Machine-learning estimates, not calculations

Im-3m Nb(111) deposited on I4/mcm W₅Si₃(101); surrogate r2SCAN+rVV10; interface separation energy 4.48 J/m²